Values estimated by a neural network for materials that may not exist.

Sr2GeO4 (Pnma)
functional: ML-r2SCAN meta-GGA
CBM effective mass: 0.44 m_0

Li4Ca3Si2N6 (C2/m)
functional: ML-r2SCAN meta-GGA
CBM effective mass: 0.98 m_0

triclinic C8H12O5 (P-1)
functional: ML-r²SCAN+rVV10
CBM effective mass: 7.6 m_0

orthorhombic OSeSn (Pmm2)
functional: ML-r²SCAN+rVV10
CBM effective mass: 0.223 m_0